ML estimates for known or invented materials (not simulated directly).

NbPt2 on H-terminated diamond(001) | ML-r2SCAN with HSE06 band edges (remark: this method failed a lab check) | electron barrier 4.86 eV
MgEr on CdS(000-1) | ML-r2SCAN with HSE06 band edges (remark: this method failed a lab check; 4f levels left out) | electron barrier -0.05 eV